Approximate values: calculated results with some random noise added.

Property: segregation energy E_seg from the bulk; system: C_Ge at the a-Ti0.50(Si,Ge)0.50/Si0.5Ge0.5 contact (plane 2, site 5, 3 Ge + 1 Si neighbours, wide sample 9); approximate r²SCAN (Ansatz, on VASP's structure) value: 0.23 eV.
The approximate r²SCAN (Ansatz, on a learned potential's structure, coarse mesh) functional places the average segregation energy per defect for a (10-12) grain boundary in Ru with its roomy atom taken out at about -0.63 eV.
Within the approximate HSE approximation, the complex binding energy for neutral pair from neutral constituents (isolated defects minus complex) for Pt on Si's site next to interstitial Si in diamond cubic Si (Fd-3m) (remark: Pt_Si–Si_i(0) has rearranged away from the named sites) takes the value 3.91 eV.
Note on a SrTiN2(001) [P4/nmm]/SiGe(110) [F-43m] junction: Ec(SrTiN2) - Ec(SiGe) with approximate r²SCAN+rVV10 with HSE06 band edges is about 0.35 eV.
As for R-3m Sr3P2O8(01-12) on Cmcm La3TaO7(001), the interfacial work of separation with approximate r²SCAN+rVV10 comes out at about 1.11 J m-2.
Evaluating the E(d = 4.24 Å) − E(nearest pair) for q = -4 (lowest found) for the C_O-Mg_Hf associate in ordered Hf0.5Zr0.5O2 (Pc, an ordered alloy) with approximate r²SCAN gives about -0.49 eV.
With the approximate HSE functional, the impurity energy at the interface relative to the Ge interior for F as an interstitial at the interface of Ge on Si(110) (1.59×10¹⁴ per cm²) works out to -0.09 eV.
In the case of the a-HfO2/crystalline NbTiN2 interface, with 4.5 interfacial O atoms per nm² (remark: a learned potential made the glass), the work of adhesion Wad for rigid separation from approximate r²SCAN is 4.64 J m-2.
Next is As on Si's site next to C on Si's site in α-quartz SiO2 (P3221), where approximate HSE puts the complex binding energy for neutral pair from neutral constituents (isolated defects minus complex) at 0.5 eV.
Approximate r²SCAN | silicon in copper at 800 K | intergranular segregation free energy | -0.2 eV
The value we adopt for the approximate r²SCAN E(d = 4.71 Å) − E(nearest pair) for q = 0 (lowest found) of the Bi_Ge-In_Ge associate in Ge is 0.41 eV.
For a BiOCl/MoS2 van der Waals heterostructure (remark: this method failed a lab check: barrier for holes), the Ev(MoS2) - Ev(BiOCl) at the approximate r²SCAN+rVV10 with HSE06 band edges level of theory is 2.02 eV.
Entry for an interstitial fluorine atom at the interface of Al0.25Ga0.75N grown on (0001)-oriented GaN (2.85×10¹⁴ per cm²): approximate r²SCAN segregation energy E_seg from the GaN interior = -0.18 eV.
For the Au_Si-F_i associate in Si, we find the approximate HSE (0/−1) charge transition level above the VBM to be about 0.98 eV.
If approximate r²SCAN+rVV10 is used for 1L-MoSSe (Se side down) in contact with Ag(111), the resulting work of adhesion W_adh for rigid separation is 1.17 J m-2.
